Cu4Sb3AsS8 (Pna21) by ML-r²SCAN => shear modulus of elasticity 25.3 GPa
Sr2AgZn4Ga3 (P-4m2) by ML-r²SCAN => shear modulus of elasticity 27.7 GPa
BaCuZnAl2 (I-4m2) by ML-r²SCAN => shear modulus of elasticity 25.6 GPa
FrY2Ag3Te5 (Cmcm) by ML-r2SCAN+rVV10 => shear modulus of elasticity 19.4 GPa
Cs2KB6O10Br (Cm) by ML-r²SCAN => shear modulus of elasticity 23.0 GPa
BaAgSeF (P4/mmm) by ML-r2SCAN+rVV10 => shear modulus of elasticity 27.3 GPa
Ba2La5BiSb2O3 (I4/mmm) by ML-r2SCAN+rVV10 => shear modulus of elasticity 30.8 GPa
CaCu3Al2 (Pnma) by ML-r²SCAN => shear modulus of elasticity 43.0 GPa
LiTiMo3O7 (R32) by ML-r2SCAN+U => shear modulus of elasticity 54 GPa
Li6Sn (R-3m) by ML-r²SCAN => shear modulus of elasticity 16.0 GPa
Y4PdCuZn2 (P-6m2) by ML-r2SCAN+rVV10 => shear modulus of elasticity 22.1 GPa
CoCr11S48 (P1) by ML-r2SCAN+rVV10 => shear modulus of elasticity 14.5 GPa
La6CoRhIr2 (R3) by ML-r²SCAN => shear modulus of elasticity 16.2 GPa
PScGe (Cmcm) by ML-r²SCAN => shear modulus of elasticity 60 GPa
La2Ni4Ge3P (P-4m2) by ML-r²SCAN => shear modulus of elasticity 56 GPa
RbTa(PO4)2 (P-3) by ML-r2SCAN+rVV10 => shear modulus of elasticity 27.2 GPa
TiRuIn (F-43m) by ML-PBEsol => shear modulus of elasticity 25.9 GPa
AlIn4Ga5Si5I (P-1) by ML-r2SCAN+rVV10 => shear modulus of elasticity 24.1 GPa
Os4GaTe5 (R3m) by ML-r2SCAN+rVV10 => shear modulus of elasticity 49 GPa
C6H8N2O2S (P-1) by ML-r²SCAN => shear modulus of elasticity 5.7 GPa
Be6VAs2N9 (C2/m) by ML-r2SCAN+rVV10 => shear modulus of elasticity 154 GPa
ordered Mg0.5Cd0.5CuPdPtO6 (Pc) by ML-r2SCAN+U => shear modulus of elasticity 72 GPa
PdZr2S4 (Fd-3m) by ML-r²SCAN => shear modulus of elasticity 24.9 GPa
Sr3Ag2Ga4 (C2/m) by ML-r²SCAN => shear modulus of elasticity 23.6 GPa